According to ML-r²SCAN+U, trigonal BaFe4CuF13 in P3m1 has a net moment of 0.081 μB/atom. At the ML-optB86b-vdW level, monoclinic Ca4MgC in C2/m shows a net moment of 0.002 μB/atom. At the ML-DFT-r2SCAN level, hexagonal Mg9Al7Zn8Ni2Au14 in P-6 shows a net moment of 0.000 μB/atom. According to ML-DFT-r2SCAN, cubic Ga2O in Fm-3m has a net moment of 0.000 μB/atom.